Output of a DFT surrogate for known or invented materials:

When monoclinic Mn3 O16 P4 S2 Sr2 (P2<sub>1</sub>/c) is calculated with ML-r2SCAN+U, the density is 3.55 g/cm³.
We ran ML-r2SCAN+U on trigonal Ag2 Ni1 Se6 (P-31m) and found that its density is 6.49 g/cm³.